{"compound": "CuHgInTe3", "space_group": "Cm", "method": "ML-HSE06+D3", "predicted VBM–CBM gap [eV]": 0.63}
{"compound": "Rb5I3Br2", "space_group": "C2/m", "method": "ML-HSE", "predicted VBM–CBM gap [eV]": 4.86}
{"compound": "Sr2(CO3)Cl2", "space_group": "P4/mbm", "method": "ML-HSE", "predicted VBM–CBM gap [eV]": 6.52}
{"compound": "Tb2TiO5", "space_group": "C2/c", "method": "ML-GW (G₀W₀@r²SCAN)", "remark": "4f levels left out", "predicted VBM–CBM gap [eV]": 5.55}
{"compound": "Mg7Ga16SnS16Se16", "space_group": "C2", "method": "ML-HSEsol", "predicted VBM–CBM gap [eV]": 2.09}
{"compound": "Ti2SnO4", "space_group": "P-4", "method": "ML-HSE", "predicted VBM–CBM gap [eV]": 0.26}
{"compound": "Ti3NbGeAuO11", "space_group": "P1", "method": "an ML model of an optimally tuned hybrid with spin-orbit coupling", "predicted VBM–CBM gap [eV]": 3.02}
{"compound": "K4CrSe4", "space_group": "Pbam", "method": "ML-HSE", "predicted VBM–CBM gap [eV]": 1.70}
{"compound": "NaBa2AsO6", "space_group": "Fm-3m", "method": "ML-HSE", "predicted VBM–CBM gap [eV]": 2.98}
{"compound": "YGaO3", "space_group": "R3c", "method": "ML-PBE0", "predicted VBM–CBM gap [eV]": 6.32}
{"compound": "MgV2O6", "space_group": "P-31m", "method": "ML-HSE", "predicted VBM–CBM gap [eV]": 2.77}
{"compound": "LiAl5Te8", "space_group": "C2", "method": "ML-HSE", "predicted VBM–CBM gap [eV]": 2.07}